Machine-learning estimates for known or invented materials (not simulated directly):

We ran ML-DFT (r2SCAN) on the Y3BiMgSe3 (110) surface [#221] and found that its surface energy is 0.5 J/m2.
We ran ML-DFT (r2SCAN) on Ca2RuZn2 [Immm] and found that its plasma frequency is 4.2 eV.
We ran ML-DFT (r2SCAN) on Hf2MnInGa2Ni4Au [#119] and found that its energy of formation is -0.4 eV/atom.
We ran ML-DFT (r2SCAN) on Mg2Ni6P5 [#139] and found that its energy of formation is -0.6 eV/atom.
We ran ML-r2SCAN+rVV10 on BaScTlTe4 [I-4] and found that its shear modulus is 9 GPa.
We ran ML-hybrid DFT (HSE06) on K2Rb2HgSb2 [R-3m] and found that its predicted band gap is 1.3 eV.
When amorphous Hf68Nb14Cu9La9 oxide is calculated with ML-r2SCAN with HSE06's shift (remark: a learned potential made the glass; this method failed a lab check), the predicted Tauc gap is 4.3 eV.
We ran ML-DFT (r2SCAN) on RbRh(SO4)2 [C2/m] and found that its hole mass is 4 m_e.
We ran ML-DFT (r2SCAN) on v_As⁰ in La2ErSbAs [#225] (As-rich) and found that its defect formation energy is 4.4 eV.
We ran ML-DFT (r2SCAN) on Ta3Co2Hg2 [I4/mmm] and found that its predicted band gap is 0.0 eV.
When v_P in ZnSnSbP [#9] (Δμ at the growth limit of lowest defect ΔH_f) is calculated with ML-r2SCAN+rVV10 with HSE06 band edges (remark: further charges may be stable), the formation energy with Fermi level in mid gap is 1.3 eV.
When the amorphous Ga0.8Mg0.2O1.2N0.13/GaN interface is calculated with ML-r2SCAN with hybrid band edges (remark: a learned potential made the glass; this method failed a lab check), the electron barrier is 0.4 eV.
We ran ML-r2SCAN+rVV10 with HSE06 band edges on interstitial C in C4H8GeO8 [P21/c] (remark: further charges may be stable) and found that its transition level above valence band (0/-1) is 4.3 eV.
We ran an ML model of a learned potential on Mg0.49Si0.33Y0.18OxNy glass (N/(N+O) = 0.21) and found that its density is 3.4 g/cm³.
When Zr_La in Mg2LaNbO6 [#7] is calculated with ML-r2SCAN with HSE06 band edges (remark: further charges may be stable), the transition level above valence band (0/-1) is 4.8 eV.
When the Sc3Pd2Al4 (110) surface [#12] is calculated with ML-DFT (PBEsol), the work function is 3.7 eV.